Neural-network predictions for possibly hypothetical materials (not calculations):

## trigonal GeS₂ [P3₁21]
ML-r2SCAN results
ε(0): 7.7